Machine-learning estimates, not calculations

CdTe in F-43m, Se_Te bound to a nearest-neighbour Te vacancy, q = -2, zinc-blende by estimated r2SCAN -> diffusion barrier 1.85 eV
HfSiO4 in I41/amd, 1NN complex of the Be-on-Hf substitution with the Si-on-Hf substitution by ML-estimated HSE06 -> complex binding energy for total charge -4 -0.64 eV
crystalline InGaZnO4, with Ga and Zn ordered in rows, nearest-neighbor pair of tantalum in place of one zinc atom and rhenium replacing a gallium atom by ML-estimated HSE06 -> binding energy (positive if they attract) (Re_Ga(+1) + Ta_Zn(+1) → Re_Ga–Ta_Zn(+2)) 0.19 eV
α-quartz SiO2, 1NN complex of the C_O substitutional defect with Cu at a site normally held by Si by ML-estimated HSE06 (remark: shallow levels aren't counted) -> E_C − ε(-1/-2) 1.85 eV
silicon, Te-on-Si substitution immediately neighbouring Be substituting for Si by ML-HSE06 -> binding energy of the neutral pair 3.84 eV
bixbyite Y2O3, nearest-neighbor pair of a Cl_O substitution and Ca replacing an Y atom by estimated HSE06 (remark: shallow levels aren't counted) -> ε(+1/0) − E_V 0.63 eV
alpha-quartz germanium(IV) oxide, interstitial vanadium atom paired with an interstitial Ni atom by surrogate DFT-HSE06 -> association energy (energy cost of separating the pair) for Ni_i[0] + vanadium_i[2+] -> (Ni_i–vanadium_i)[2+] 0.34 eV
zinc-blende GaAs, substitutional copper on the gallium sublattice next to lithium in place of one gallium atom by ML-predicted HSE06 -> charge-neutral pair binding energy 0.44 eV
zinc-blende ZnS, substitutional Ga on the S sublattice next to a V_S vacancy by ML-HSE06 -> energy released by the reaction Ga_S(0) + v_S(+2) → Ga_S–v_S(+2) 0.53 eV
monoclinic HfO2, Te_O-V_Hf complex by estimated HSE06 -> binding energy (attraction positive) for Te_O(0) + v_Hf(-2) → Te_O–v_Hf(-2) 5.58 eV
β-Si3N4, O-on-N substitution as a nearest neighbour of Ga on the Si sublattice by ML-estimated HSE06 (remark: shallow levels aren't counted) -> transition level above valence band (0/-2) 4.66 eV
GaP, F interstitial in the +1 charge state, zinc-blende by surrogate HSE06 -> migration enthalpy 2.14 eV